Estimates, from a fitted model

Columns: ML-estimated bulk modulus K [GPa]; ML-estimated highest phonon frequency [cm⁻¹]; ML-estimated heat conductivity [W/(m K)]
ZrCrO3 (R-3): 170, 669, 3.9
As2S: 13, 357, 2.9
Ge2In2Te5: 34, 200, 0.62
NdMo2: 130, 268, 18
Nb5Sn2P: 170, 381, 9
Li2AlSiO5: 100, 1040, 4.8
O4Sb2.89Si9.11: 44, 746, 7.4
Ta0.11W0.89B: 360, 684, 36
CaCdF4: 90, 374, 2.8
Si6Ga: 90, 503, 13
Ir0.18Ru0.82: 320, 248, 90
Ni4Sb10.67Sn1.33: 90, 222, 20
FeBrO: 33, 611, 6.9
YFeSiO5: 150, 992, 5.3
InGaF6: 23, 637, 5.5
NdCO3: 100, 1483, 1.9
YAl3Ge2C5: 140, 936, 14
Sb3N: 50, 451, 4.0
Ru0.99Co0.01: 320, 261, 100
CsScP2O7: 63, 1189, 2.4
Tl2Be2PbF8: 33, 736, 0.77
Rb2Ni3Se4: 24, 283, 1.6
Ga0.96Al0.04P: 90, 402, 39
Mg0.91Ca0.09O: 160, 574, 11